Estimated by a model fitted to DFT

compound & space group & system & functional & remark & result \\
\hline
silicon & - & one Ba atom in place of a host Si atom with substitutional Zn on the Si site as its nearest neighbour & ML-predicted HSE06 & - & defect-pair binding energy for Ba_Si(+1) + Zn_Si(0) → Ba_Si–Zn_Si(+1) 2.5 eV \\
ZrO2 & P42/nmc & vanadium migration by the interstitial mechanism, tetragonal, charge +3 & ML-predicted HSE06 & - & migration barrier 2.16 eV \\
bixbyite Sc2O3 & - & Ta_Sc-Y_Sc complex & ML-estimated HSE06 & shallow levels aren't counted & transition level above valence band (-1/-2) 5.46 eV \\
TiO2 & P42/mnm & Cl_O with a neighbouring V_O in the +1 charge state, rutile & ML-estimated HSE06 & - & hopping barrier for long-range diffusion 2.66 eV \\
GaP & - & Co in interstitial configuration carrying total charge 0, zinc-blende & ML-predicted r2SCAN & - & diffusion barrier 0.46 eV \\
4H-SiC & - & Bi on Si's site next to a vacancy of Si & surrogate HSE06 & shallow levels aren't counted & position of the -1/-2 level above the VBM 2.42 eV \\
wurtzite GaN & - & complex of a Ca_Ga substitution and an extra, interstitial sodium atom & surrogate HSE06 & shallow levels aren't counted & location of ε(+1/0) above the valence band edge 0.19 eV \\
alpha-Al2O3 & - & Sn_Al-V_Al pair & ML-predicted HSE06 & - & binding energy (attraction positive) for Sn_Al(+1) + v_Al(-2) → Sn_Al–v_Al(-1) 1.45 eV \\
quartz-type GeO2 & - & Na on the Ge sublattice as a nearest neighbour of Br substituting for O & ML-predicted HSE06 & shallow levels aren't counted & +1/0 level, VBM-referenced 1.16 eV \\
diamond-cubic Ge & - & complex of a Be interstitial and substitutional vanadium & ML-estimated HSE06 & - & binding energy (positive means attraction) for $\mathrm{vanadium_{Ge}}$ (q = -1) + $\mathrm{Be_{i}}$ (q = +1) -> ($\mathrm{vanadium_{Ge}}$–$\mathrm{Be_{i}}$) (q = 0) 1.05 eV \\
β-Ga2O3 & C2/m & nearest-neighbor pair of an extra, interstitial Fe atom and Sn on the Ga site & ML-HSE06 & - & binding energy with the Fermi level at the host's own trapped hole's level -0.87 eV \\
c-In2O3 & - & K atom at an interstitial site beside a missing In atom & ML-estimated HSE06 & - & neutral binding energy 1.93 eV \\
monoclinic HfO2 & - & complex of substitutional Si on the O sublattice and an extra, interstitial O atom & estimated HSE06 & shallow levels aren't counted & +2/0 level below the conduction band minimum 2.38 eV \\
zincite (ZnO) & - & P in place of one Zn atom beside Ca in place of one Zn atom & ML-HSE06 & shallow levels aren't counted & +3/+1 charge-state transition energy above the VBM 1.75 eV \\
hexagonal La2O3 & - & substitutional Cl on the O site with Ge on the La sublattice as its nearest neighbour & surrogate HSE06 & - & binding energy (positive if they attract) (Cl_O(+3) + Ge_La(+1) → Cl_O–Ge_La(+4)) 0.65 eV \\
diamond & - & P on C's site next to Ti on C's site & surrogate HSE06 & shallow levels aren't counted & 0/-1 ionization level above the VBM 4.07 eV \\